Estimates for ideal, clean interfaces

compound; functional; remark; work of separation W_sep [J/m²]
yttrium dodecaboride (100) on a LaNi2(110) substrate; estimated r²SCAN+rVV10; -; 3.28
tantalum triselenide (10-2) on an yttrium sesquicarbide (110) substrate; estimated r²SCAN+rVV10; -; 1.99
cobalt digermanide (201) on a tantalum hemicarbide (0001) substrate; estimated r²SCAN+rVV10; -; 4.52
trichromium silicide (100) on a Na3OCl(100) substrate; estimated r²SCAN+rVV10; this method failed a lab check: work of separation; 2.46
P63/mmc Ta2AlC(0001) on Pm-3m ErMg(100); estimated r²SCAN+rVV10; -; 3.34
Cmcm ZrSi2(001) on Fd-3m YRh2(110); estimated r²SCAN+rVV10; -; 3.96
silicon ditelluride (0001) on a Rb2Se3(110) substrate; estimated r²SCAN+rVV10; this method failed a lab check: work of separation; 0.3
titanium ditelluride (0001) on a RbLaSe2(11-20) substrate; estimated r²SCAN+rVV10; this method failed a lab check: work of separation; 0.37
chrome carbide (100) on a NbIr3(110) substrate; estimated r²SCAN+rVV10; -; 5.63
Fm-3m Cu(111) on P-4m2 InGaSb2(112) [zincblende (110)]; estimated r²SCAN+rVV10; this method failed a lab check: work of separation; 1.59
Fm-3m Pt(110) on P63/mmc MoS2(0001); estimated r²SCAN+rVV10; this method failed a lab check: work of separation; 1.74
MgPd(110) on a hafnium triselenide (001) substrate; estimated r²SCAN+rVV10; this method failed a lab check: work of separation; 1.14
BaMoO3(100) on a tantalum carbide (100) substrate; estimated r²SCAN+rVV10; -; 1.6
TaNi2(110) on a diplatinum silicide (100) substrate; estimated r²SCAN+rVV10; -; 3.94
zinc(0001) on a niobium arsenide (103) substrate; estimated r²SCAN+rVV10; -; 1.21
aluminum nitride (11-20) on a scandium phosphate (110) substrate; estimated r²SCAN+rVV10; -; 1.11
niobium diarsenide (20-1) on a barium hexafluoronickelate(IV) (11-20) substrate; estimated r²SCAN+rVV10; this method failed a lab check: work of separation; 1.23
SrHg(100) on a sodium lutetium sulfide (10-14) substrate; estimated r²SCAN+rVV10; this method failed a lab check: work of separation; 0.97
yttrium orthoaluminate (110) on a hexagonal boron nitride (0001) substrate; estimated r²SCAN+rVV10; -; 0.36
gold(111) on an YCuO2(10-10) substrate; estimated r²SCAN+rVV10; this method failed a lab check: work of separation; 1.03
niobium-germanium(100) on a cadmium(0001) substrate; estimated r²SCAN+rVV10; -; 2.15
P-6m2 LiPd(10-10) on I4/mcm Ba3TiS5(001); estimated r²SCAN+rVV10; this method failed a lab check: work of separation; 1.02
aluminum(100) on a Co2MnSi(211) substrate; estimated r²SCAN+rVV10; -; 3.48
Pmmn Ag3Sn(100) on Fm-3m Tl2PtCl6(111); estimated r²SCAN+rVV10; this method failed a lab check: work of separation; 0.61